{"formula": "cubic Hf3MgZn2", "sg": "#221", "xc": "ML-DFT-r2SCAN", "isochoric specific heat capacity (298 K) [kJ/(kg K)]": 0.21}
{"formula": "orthorhombic CuGe2AsS2", "sg": "#36", "xc": "ML-DFT-r2SCAN", "transverse sound velocity [km/s]": 2.6}
{"formula": "orthorhombic Sr3Ag9In2", "sg": "#71", "xc": "ML-DFT-r2SCAN", "total DOS at the Fermi energy calculated with SOC [per eV per atom]": 0.41}
{"formula": "Sr2Pt4SiAs2", "sg": "I-4m2", "xc": "ML-DFT-r2SCAN", "lowest bare plasma energy over all polarisations [eV]": 2.1}
{"formula": "La2Si4SbAs3", "sg": "P-4m2", "xc": "ML-DFT-r2SCAN", "minimum plasma frequency [eV]": 1.8}
{"formula": "hexagonal CaPt3AuAs", "sg": "#191", "xc": "ML-DFT-r2SCAN", "mean imaginary dielectric constant ε₂ due to interband transitions at wavelengths of 800 to 2500 nm": 34}
{"formula": "rhombohedral Sc3Zr2Mo", "sg": "#166", "xc": "ML-DFT-r2SCAN", "resistivity–mean free path product along the best axis [×10⁻¹⁶ Ω m²]": 14}
{"formula": "monoclinic W5Se8", "sg": "#12", "xc": "ML-r²SCAN+rVV10", "stiffness coefficient c13 [GPa]": 27}